Estimated by a model fitted to DFT

ML-predicted hybrid DFT (HSE06) predicts that the Ba_Hf–Na_i center in monoclinic hafnium dioxide has a binding energy (positive if they attract) (Fermi level at the conduction band's bottom) of 0.36 eV.